Calculated results with some random noise added

Calculations on V_Si-V_N in β-silicon nitride with approximate HSE06 yield a (0/+) thermodynamic transition level below the conduction band edge of 5.21 eV.